Surrogate-model predictions for materials that may not exist (not calculations).

## BeZn [Pm-3m]
ML-DFT (r2SCAN) results
electron-phonon resistivity at 300 K: 5.1 micro-ohm cm

## YGa [Pm-3m]
ML-DFT (r2SCAN) results
electron-phonon resistivity at 300 K: 32.4 micro-ohm cm